Rough figures, taken from calculations and perturbed at random

approximate HSE06 run on β-Ga2O3, substitutional Ca on the Ga site immediately neighbouring Cl at a site normally held by O finished: +1/0 level below the conduction band minimum = 3.28 eV
approximate HSE06 run on InGaZnO4 in P2/m, one N atom in place of a host O atom directly beside N at a site normally held by O, an ordered alloy finished: charge transition level (+1/-1) below the conduction band minimum = 0.56 eV